WSiO4 (Cc) was studied in ML-r2SCAN+U, where its hole eff. mass equals 3 m_e.
MnTcB<sub>10</sub>Os<sub>3</sub>Ru<sub>3</sub> (0001) (P6<sub>3</sub>mc) was studied in ML-DFT (r2SCAN), where its surface energy σ equals 2.8 J/m^2.
Na<sub>4</sub>WO<sub>2</sub>N<sub>2</sub> (1 -2 0) (P-1) was studied in ML-DFT (r2SCAN), where its surface energy σ equals 0.5 J/m^2.
C<sub>2</sub>H<sub>5</sub>CuINS (P31c) was studied in ML-r2SCAN+rVV10, where its hole eff. mass equals 2.3 m_e.